Calculated results with some random noise added

With approximate HSE06, we obtain for an indium–fluorine defect pair (In_Hf–F_O) in monoclinic HfO2 (space group No. 14) a binding energy (positive if they attract) (F_O(-1) + In_Hf(-1) → F_O–In_Hf(-2)) of 1.46 eV.